1. Sn0.9N0.1O2.05/GaN: ML-r2SCAN with hybrid band edges (remark: a learned potential made the glass; this method failed a lab check) conduction-edge offset (insulator relative to the semiconductor) -1.07 eV
2. Nb0.9Hf0.1O2.45/1L-MoS2: ML-r2SCAN with hybrid band edges (remark: a learned potential made the glass; this method failed a lab check) conduction-edge offset (insulator relative to the semiconductor) 0.45 eV
3. Mg2Y2O5/3C-SiC: ML-r2SCAN with hybrid band edges (remark: a learned potential made the glass; this method failed a lab check) conduction-edge offset (insulator relative to the semiconductor) 2.71 eV
4. Hf2Pr2O7/SiGe: ML-r2SCAN with hybrid band edges (remark: a learned potential made the glass; this method failed a lab check; 4f levels left out) conduction-edge offset (insulator relative to the semiconductor) 2.19 eV
5. amorphous La0.6Y0.4O0.91N0.39 on 4H-SiC: ML-r2SCAN with hybrid band edges (remark: a learned potential made the glass; this method failed a lab check) conduction-edge offset (insulator relative to the semiconductor) -0.40 eV
6. Nd2O3/1L-WSe2: ML-r2SCAN with hybrid band edges (remark: a learned potential made the glass; this method failed a lab check; 4f levels left out) conduction-edge offset (insulator relative to the semiconductor) 2.74 eV
7. AlTaO4/Si: ML-r2SCAN with hybrid band edges (remark: a learned potential made the glass; this method failed a lab check) conduction-edge offset (insulator relative to the semiconductor) 0.90 eV
8. La0.9Hf0.1O0.94N0.4/GaN: ML-r2SCAN with hybrid band edges (remark: a learned potential made the glass; this method failed a lab check) conduction-edge offset (insulator relative to the semiconductor) 0.73 eV